ML estimates for materials that may not exist

Crystal; Space group; Functional; Estimated Eg [eV]
FSc2InC; P4/mmm, tetragonal; ML-r²SCAN; 0.00
MgNiI4; R-3m, rhombohedral; ML-r2SCAN+U+rVV10; 1.84
Pt2Ca5Au5; C2/m, monoclinic; ML-r²SCAN; 0.00
ordered BeNi3Bi2Se4.5S1.5; P-3m1, trigonal; ML-r2SCAN+rVV10; 0.00
Ge4HgSn; C2/c, monoclinic; ML-r²SCAN; 0.00
Zr2TaAl2GaB3; P-6m2; ML-r²SCAN; 0.00
Ca2Mg3CdNiS7; R-3m, rhombohedral; ML-r²SCAN; 1.72
Ba2Pt3CuSi4; P-4m2, tetragonal; ML-r²SCAN; 0.00
Ti6Te12PtAu; R-3; ML-r²SCAN; 0.00
lithium aluminate; Pna2_1, orthorhombic; ML-r²SCAN; 5.94
F5HfZr2; Pbam, orthorhombic; ML-r²SCAN; 0.17
Y3Sn2Ir2O7; P-1, triclinic; ML-r2SCAN+rVV10; 0.00
Ti2MoC2; C2/m, monoclinic; ML-r²SCAN; 0.00
Th4AuAs3; I4/mmm, tetragonal; ML-r2SCAN+rVV10; 0.00
Ca2MgAu2; P4/mbm, tetragonal; ML-r²SCAN; 0.00
Ca6Pt7Al16; Fm-3m, cubic; ML-r²SCAN; 0.00